Wherever a method is named below, the value is a machine-learned estimate of what it would give, not a calculation or measurement. Some random noise has been added.

Estimated pairwise binding energy for one Ni atom in an interstitial position paired with the Ag_Si substitutional defect at nearest-neighbour distance in zircon, ZrSiO4 (remark: all defects neutral) (ML-HSE06): 6.14 eV.
Entry for a vacant site bordered by four B in substitutional positions in Si after capturing the B interstitial: ML-HSE06 attachment energy (one extra neutral interstitial joining a neutral cluster, positive if bound) = 4.2 eV.
For the interface segregation energy (referenced to the dopant inside the semiconductor, negative if the best interface site attracts it) of the Ru interstitial sitting between the VGe2 film and the Si(110) surface (remark: an idealized interface), ML-r2SCAN yields about -1.8 eV.
ML-HSE06 puts the pair binding energy for interstitial Ta next to substitutional F in silicon (remark: all defects neutral) at 2.4 eV.
The ML-HSE06 number for the defect-pair binding energy of the 1NN complex of P at a site normally held by Zr with substitutional Bi on the O site in ZrO2 (P21/c) (remark: all defects neutral) is about 4.4 eV.
The value we adopt for the ML-HSE06 interstitial binding energy (relative to the existing neutral cluster and a distant neutral interstitial, positive if bound) of a vacancy with four Te on neighbouring lattice sites in Ge (Fd-3m) after capturing the Ti_i defect is 1.2 eV.
In the case of substitutional N at the plane of contact between Mo3Ge (A15) and Si(111) (remark: an idealized interface), the dopant segregation energy (best interface site relative to the semiconductor interior, negative if the interface is preferred) from ML-r2SCAN is -2.1 eV.
Method: ML-HSE06; property: binding energy; structure: the 1NN complex of one Li atom in an interstitial position with the Te-on-O substitution in anatase TiO2 (remark: all defects neutral); value: -0.1 eV.
Applied to the Li_i defect paired with the Zr interstitial at nearest-neighbour distance in cubic BN, ML-HSE06 gives the neutral-pair binding energy as 0.4 eV.
Method: ML-HSE06; property: total complex binding energy (summed formation energies of the neutral constituents minus that of the neutral cluster); structure: the vacancy-dopant cluster TeC3V in Ge; value: 3.6 eV.
ML-r2SCAN | the interface between Pd(001) and MgO(110) (rock salt structure) containing Cr impurities at 9.4e14 cm⁻² (remark: not checked against measurements) | relaxed film-substrate work of separation | 2.4 J/m2
At the ML-r2SCAN level, the interfacial segregation energy for Rh2Ge (Co2Si type) on Si(001) with one Ru atom in an interstitial position at the interface (remark: an idealized interface) is -2.3 eV.
When the N interstitial where amorphous Nb0.9Ti0.1O2.45 meets SiGe(001) (remark: an idealized interface; a learned potential made the glass) is treated with ML-r2SCAN, the best-site segregation energy (interface minus semiconductor interior) is -1.63 eV.
With exchange and correlation described by ML-r2SCAN, the segregation energy (energy change on moving the dopant from inside the semiconductor to its most stable interface site) for substitutional S at an interface site in the TaGe2 (CrSi2 type)/Ge(111) stack (remark: an idealized interface) is -3.03 eV.
In the case of an extra Ti atom between lattice sites trapped at a vacancy on the Zn sublattice in wurtzite ZnO, the pair binding energy (neutral charge states, negative if unbound) from ML-HSE06 is about 8.1 eV.
